Mg3HfO5 in Cmcm, #63 | ML-r2SCAN | isotopically pure average lattice thermal conductivity at room temperature (r2SCAN, BTE) 5.7 W/mK
Sc2OSeF2 in P63/m, #176, temperature: 300 K | ML-r2SCAN | phonon thermal conductivity of the isotopically pure crystal 3.3 W/mK
Au3AsSe3 in R3c, #161, temperature: 300 K | ML-r2SCAN | phonon thermal conductivity of the isotopically pure crystal 0.65 W/mK
KSrLaTi2ReO9 in Cm, #8, temperature: 300 K | ML-r2SCAN+U | phonon thermal conductivity of the isotopically pure crystal 4.2 W/mK